## Cd3(PO4)2 (space group Cmce), (131) surface
ML-r2SCAN+U results
surface energy: 0.7 J m-2